Estimates for ideal, clean interfaces

Crystal & Theory & Remark & Ideal work of separation [J/m^2] \\
\hline
P42/mnm MoO2(100) on Pm-3m HfIr3(111) & estimated r²SCAN+rVV10 & - & 2.86 \\
Tc(10$\bar{1}$0) on a Pd$_4$S(100) substrate & estimated r²SCAN+rVV10 & - & 4.1 \\
Fm-3m Co2MnAl(100) on P-3m1 SnSe2(0001) & estimated r²SCAN+rVV10 & this method failed a lab check: work of separation & 2.45 \\
Pt$_2$Si(100) on an ErMg(100) substrate & estimated r²SCAN+rVV10 & - & 3.77 \\